Surrogate-model predictions for real and hypothetical materials (not simulated directly):

ML-PBEsol run on rhombohedral Fe3 Mn1 N5 Sb1 (R-3m) finished: bulk resistivity at room temperature = 72 μΩ·cm
ML-r2SCAN with HSE06's shift run on amorphous Sr58Y23Hf19 oxide (remark: a learned potential made the glass; this method failed a lab check) finished: predicted Tauc bandgap E_g = 4.71 eV
ML-r2SCAN run on WNi4 on AlGaN2(0001) finished: interfacial energy per unit area (γ_int) = 2.12 J m-2
ML-r2SCAN+U run on tetragonal Cr1 La5 Mg1 O39 Pt18 Sr1 (P4/nmm) finished: predicted band gap E_g = 0.24 eV
ML-r2SCAN run on monoclinic O8 Sc5 Zn1(011) slab (C2) finished: surface energy per unit area = 1.12 J m-2
ML-r2SCAN run on NaCaSi4 (R-3m), neutral Na vacancy, Na-rich finished: formation energy = 1.12 eV
ML-r2SCAN+U run on orthorhombic Fe3 Mn1 O16 Se4 (Cmcm) (remark: without LO-TO splitting) finished: highest optical phonon frequency at Γ = 927 1/cm
ML-r2SCAN+rVV10 run on Cu3Au(111)/1L-Sb2Te3 finished: work per unit area to rigidly separate the interface = 1.01 J m-2
ML-r2SCAN run on Ta2V6Sn2C3 (Cmcm), (010) surface finished: vacuum work function = 4.64 eV
an ML model of a dielectric-dependent hybrid with spin–orbit coupling run on β-Al1.25Ga0.75O3/β-Al0.25In0.5Ga1.25O3 on β-AlGaO3(010) (remark: this method failed a lab check) finished: barrier height for holes going from β-Al1.25Ga0.75O3 to β-Al0.25In0.5Ga1.25O3 = -0.30 eV
ML-r2SCAN+rVV10 run on Tm5GaTe4 (C2/m) finished: unscreened plasma frequency = 3.50 eV
ML-r2SCAN+rVV10 with HSE06 band edges run on cubic RbCl(100)/tetragonal AgIn5Se8(001) finished: barrier height for holes going from RbCl to AgIn5Se8 = -1.51 eV
ML-r2SCAN run on tetragonal Ba1 Ge1 Ir2 P1 (I4mm) finished: unscreened plasma frequency = 3.62 eV
ML-r2SCAN run on amorphous Nb73Ta27 oxide (remark: a learned potential made the glass) finished: low-frequency dielectric constant = 22.9
ML-r2SCAN run on monoclinic Co2 Li3 Na3 Sb6 Te14 (Cc) finished: bulk modulus B = 26.9 GPa
ML-r2SCAN+rVV10 with HSE06 band edges run on Pm-3m KMgF3(100) on F-43m CdTe(110) finished: barrier height for holes going from KMgF3 to CdTe = -4.33 eV